Estimated by a model fitted to DFT

Formula; Space group; Case; Method; Remark; Result
cubic diamond (C); -; Hf_C-V_C pair; ML-HSE06; shallow levels aren't counted; ε(+1/0) above the valence band maximum 0.51 eV
zinc-blende GaAs; F-43m; As monovacancy next to Lu occupying one Ga site; ML-estimated HSE06; shallow levels aren't counted; +1/-1 ionization level above the VBM 0.73 eV
β-Ga2O3; -; Li_Ga-Co_i complex; surrogate HSE06; shallow levels aren't counted; transition level for 0/-1 relative to the VBM 3.54 eV
β-Si3N4; -; Mg on Si's site next to interstitial C; ML-predicted HSE06; shallow levels aren't counted; 0/-1 thermodynamic level (from VBM) 2.26 eV
α-Al2O3; -; Co_i interstitial beside Li on the Al site; estimated HSE06; shallow levels aren't counted; transition level above valence band (+1/0) 1.78 eV
wurtzite AlN; P63mc; As at a site normally held by N adjacent to a vacant N site; surrogate HSE06; shallow levels aren't counted; (+1/0) level measured from the valence band maximum 3.91 eV
wurtzite GaN; P63mc; nearest-neighbour configuration of the Ga interstitial and one W atom in place of a host Ga atom; ML-predicted HSE06; shallow levels aren't counted; transition level above valence band (+4/+3) 0.65 eV
fluorite CeO2; -; complex of a C_O substitution and chlorine at an oxygen site; surrogate HSE06; shallow levels aren't counted; position of the +5/+3 level above the VBM 2.15 eV
hexagonal La2O3; -; nearest-neighbour configuration of C substituting for La and Si at a site normally held by La; estimated HSE06; shallow levels aren't counted; +3/+2 ionization level above the VBM 0.67 eV
wurtzite BeO; -; Na atom at an interstitial site beside As replacing an O atom; estimated HSE06; shallow levels aren't counted; +1/0 level relative to the VBM 2.9 eV
hafnon (HfSiO4); -; nearest-neighbour pair of the O monovacancy and one I atom in place of a host O atom; surrogate HSE06; shallow levels aren't counted; -1/-2 level relative to the VBM 6.33 eV
α-quartz SiO2; -; single Zr atom replacing Si with the Y-on-Si substitution as its nearest neighbour; ML-predicted HSE06; shallow levels aren't counted; ε(0/-1) above the valence band maximum 2.43 eV
bixbyite In2O3; Ia-3; Ca_In-F_i complex; ML-HSE06; shallow levels aren't counted; (0/-1) level measured from the valence band maximum 0.9 eV
rock-salt MgO; -; complex of Li substituting for Mg and Se replacing an O atom; ML-estimated HSE06; shallow levels aren't counted; thermodynamic charge transition level (+1/0) from the valence band 1.37 eV
InGaZnO4; P2/m; vacancy of Ga next to a vacancy of Ga, an ordered alloy; ML-estimated HSE06; shallow levels aren't counted; -2/-3 charge-state transition energy above the VBM 1.99 eV
bulk hexagonal BN; -; single Fe interstitial as a nearest neighbour of Si substituting for B; surrogate HSE06; shallow levels aren't counted; transition level above valence band (+1/0) 2.97 eV